These calculated values have been blurred a little, so none is exact.

We consider In substituting for Ge or Si at the Si/Si0.75Ge0.25(001) interface (areal density 1.66 × 10¹⁴ cm⁻²) (remark: the alloy is an ordered stand-in), for which the approximate r2SCAN partitioning energy (bulk Si minus bulk Si0.75Ge0.25) is 0.1 eV.
Based on approximate HSE06, the partition energy in Si0.5Ge0.5 relative to Ge for P substituting for Ge or Si at the interface between Si0.5Ge0.5 and the Ge(001) substrate (areal density 1.55 × 10¹⁴ cm⁻²) (remark: the alloy is an ordered stand-in) is estimated at -0.15 eV.
Our approximate r2SCAN estimate of the partitioning energy (bulk In0.5Al0.5As minus bulk In0.5Ga0.5As) for the S-on-As substitutional defect at the interface of In0.5Al0.5As on (001)-oriented In0.5Ga0.5As (areal density 1.44 × 10¹⁴ cm⁻²) is about 0.1 eV.
Next is B in place of Ga or In at the interface of In0.5Ga0.5P on GaAs(001) (1.56×10¹⁴ per cm²), where approximate r2SCAN puts the partitioning energy (bulk In0.5Ga0.5P minus bulk GaAs) at about 0.05 eV.
With exchange and correlation described by approximate HSE06, the partition energy in Si0.5Ge0.5 relative to Ge for Sb substituting for Ge or Si at the interface between Si0.5Ge0.5 and the Ge(001) substrate (areal density 1.55 × 10¹⁴ cm⁻²) (remark: the alloy is an ordered stand-in) is -0.3 eV.
The short answer is that the approximate HSE06 partition energy in Si0.5Ge0.5 relative to Si for P in place of Ge or Si at the interface of Si0.5Ge0.5 on Si(110) (1.19×10¹⁴ per cm²) (remark: the alloy is an ordered stand-in) is about 0.0 eV.
For the P-on-As substitutional defect at the interface of AlAs on (001)-oriented GaAs (areal density 1.56 × 10¹⁴ cm⁻²), the partitioning energy (bulk AlAs minus bulk GaAs) expected from approximate r2SCAN is about -0.2 eV.
At the approximate HSE06 level, the partition energy in Si0.75Ge0.25 relative to Si for an interfacial B_Ge or B_Si defect in the Si0.75Ge0.25/Si(110) heterostructure (areal density 1.19 × 10¹⁴ cm⁻²) (remark: the alloy is an ordered stand-in) is about -0.09 eV.
Method: approximate r2SCAN; property: E(impurity in Ge) − E(impurity in Si); structure: C substituting for Ge or Si at the Ge/Si(110) heterointerface (areal density 1.59 × 10¹⁴ cm⁻²); value: about 0.23 eV.
Method: approximate HSE06; property: partition energy in Si0.5Ge0.5 relative to Si; structure: Cl as an interstitial at the interface of Si0.5Ge0.5 on Si(110) (1.19×10¹⁴ per cm²) (remark: the alloy is an ordered stand-in); value: -0.3 eV.
Based on approximate HSE06, the partitioning energy (bulk In0.25Ga0.75As minus bulk GaAs) for the Bi-on-As substitutional defect at the interface of In0.25Ga0.75As on (001)-oriented GaAs (areal density 1.56 × 10¹⁴ cm⁻²) is estimated at 0.0 eV.
Method: approximate HSE06; property: partitioning energy (bulk In0.5Ga0.5P minus bulk GaAs); structure: Mg substituting for Ga or In at the In0.5Ga0.5P/GaAs(001) interface (areal density 1.56 × 10¹⁴ cm⁻²); value: about -0.01 eV.
The approximate HSE06 number for the partitioning energy (bulk Ge minus bulk Si0.25Ge0.75) of S substituting for Ge or Si at the interface of Ge grown on Si0.25Ge0.75(001) (areal density 1.59 × 10¹⁴ cm⁻²) (remark: the alloy is an ordered stand-in) is about 0.2 eV.
The approximate r2SCAN result for the E(impurity in Ge) − E(impurity in Si) of the Li interstitial at the interface between Ge and the Si(110) substrate (areal density 1.59 × 10¹⁴ cm⁻²) is -0.07 eV.
